Properties predicted by machine learning for real and hypothetical materials (not simulated directly):

CaAl$_2$SiO$_6$ (space group No. 14) by ML-HSE06 -> predicted energy band gap 6.60 eV